ML estimates for possibly hypothetical materials

ML-HSE06 run on ThTi2N4 (C2/m, No. 12) finished: estimated band gap = 1.7 eV
ML-HSE06 with spin–orbit coupling run on Al0.3125Ga0.6875P0.8125Sb0.1875/GaAs heterojunction, strained to InP (001) (remark: this method failed a lab check) finished: hole barrier from the first layer into the second = -0.1 eV